V3Sn (110) [Pm-3n] deposited on Mg2Sn (110) [Fm-3m] / ML-r2SCAN+rVV10 with HSE06 band edges (remark: this method failed a lab check) / Schottky barrier to the conduction band: 0.11 eV
In0.3125Al0.6875N/Al0.875Ga0.125N on Al0.625Ga0.375N(0001) / ML-HSE06+SOC (remark: this method failed a lab check) / VBO (In0.3125Al0.6875N − Al0.875Ga0.125N): 0.68 eV